Predictions of a model fitted to DFT for real and hypothetical materials:

Compound	Space group	Functional	Remark	Result
Sc4CdHfCu2	No. 166	ML-DFT-r2SCAN	-	incompressibility 83 GPa
Mg5SbIr3Rh2Au10(010) slab	No. 11	ML-DFT-r2SCAN	-	vacuum work function 4.69 eV
BiScO3/BiInO3 heterojunction (substrate: KTa0.5Nb0.5O3(001))	-	an ML model of a dielectric-dependent hybrid+SOC	this method failed a lab check	conduction band lineup (BiInO3 measured from BiScO3) 0.10 eV
a-Si0.55Ba0.3Ge0.15O1.7	-	ML-r2SCAN+rVV10	a learned potential made the glass	formation energy per atom -2.91 eV atom⁻¹